I-43d Y2C3(100) on Im-3m Fe(100)
functional: ML-r²SCAN+rVV10
remark: this method failed a lab check
work of separation W_sep: 2.5 J/m^2

Pmn21 WTe2(001) on Pnma Fe3C(110), fit 2
functional: ML-r²SCAN+rVV10
remark: this method failed a lab check
work of separation W_sep: 1.2 J/m^2

I4/mmm TiAl3(112) on Fddd RuGa2(001)
functional: ML-r²SCAN+rVV10
remark: this method failed a lab check
work of separation W_sep: 3.4 J/m^2

Zn3Mo2O9(10-2) [P21/m]/ThTe(110) [Pm-3m] junction, fit 3
functional: ML-r²SCAN+rVV10
remark: this method failed a lab check
work of separation W_sep: 2.1 J/m^2